Rough figures, taken from calculations and perturbed at random.

The approximate HSE06 data give the association energy (EF at the CBM, energy released on pairing) for Mg_Sc–V_Sc in C-type Sc2O3 (remark: Mg_Sc–v_Sc(-4) may not be converged) as about -0.7 eV.
For substitutional In on Ge site 5 of plane 4, with 3 Ge and 1 Si nearest neighbors, in wide sample 6 of an amorphous Ti0.50(Si,Ge)0.50 contact to Si0.5Ge0.5, the approximate r2SCAN (VASP, relaxed, spin orbit: False) segregation energy with respect to a bulk site is 0.0 eV.
Checked the approximate dielectric-dependent hybrid + spin-orbit coupling barrier height for electrons going from the first layer to the second layer for the junction between β-(AlxGa1−x)2O3 (x = 0.125) and β-(AlxGa1−x)2O3 (x = 0.375), coherently strained to (−201)-oriented β-Al0.5In0.25Ga1.25O3 and got 0.37 eV.
For the indium impurity occupying silicon site 1 in plane 3, surrounded by 4 Si, at an amorphous Ti0.50Si0.50 contact on silicon (sample 7), the approximate r2SCAN (VASP, unrelaxed) segregation energy with respect to a bulk site is -0.64 eV.
For substitutional In on Ge or Si sites at the Ge/Si0.25Ge0.75(001) interface (2D concentration of 1.59×10¹⁴ atoms per cm²) (remark: the alloy is an ordered stand-in), the approximate HSE06 impurity energy at the interface relative to the Ge interior is 0.07 eV.
Approximate r2SCAN predicts the association energy (Sc_Mg^+ + Ti_Mg^+ -> (Sc_Mg-Ti_Mg)^2+, energy released on pairing) for Sc_Mg–Ti_Mg in MgO (Fm-3m) to be -0.5 eV.
[approximate r2SCAN] The monovacancy formation energy for the Mg–vacancy pair moving on the Ag sublattice in Ag (Fm-3m, fcc) is 0.7 eV.
For the segregation energy with respect to a bulk site for the indium impurity occupying silicon site 1 in plane 2, surrounded by 4 Si, at an amorphous Ti0.50Si0.50 contact on silicon (sample 4), the approximate r2SCAN (VASP, relaxed, spin orbit: False) value is about -0.86 eV.
Q: What is the approximate r2SCAN unrelaxed W_sep for crystalline Os on amorphous Al2O3 (remark: a learned potential made the glass)? A: about 1.46 J m-2.
In the approximate HSE06 description of O_N–N_i in α-GaN (remark: O_N–N_i(-2) has rearranged away from the named sites), the (2−/0) defect level below the bottom of the conduction band is 0.88 eV.
